These calculated values have been blurred a little, so none is exact

Task: estimate the approximate HSE06 result for Sc_Hf–Liᵢ in monoclinic hafnium oxide.
Answer: (+/0) charge transition level above the VBM 0.16 eV

Task: estimate the approximate HSE06 result for C_Al–Zn_Al in alpha-alumina (remark: C_Al–Zn_Al(-3) has rearranged away from the named sites; the host may rearrange around C_Al–Zn_Al(-3); C_Al–Zn_Al(-6) has rearranged away from the named sites; the host may rearrange around C_Al–Zn_Al(-6); C_Al–Zn_Al(-6) may not be converged).
Answer: (3-/6-) charge transition level above the VBM 6.69 eV

Task: estimate the approximate HSE06 result for Mg on Si's site next to interstitial F in 4H-SiC [P63mc].
Answer: (+/0) charge transition level above the VBM 0.65 eV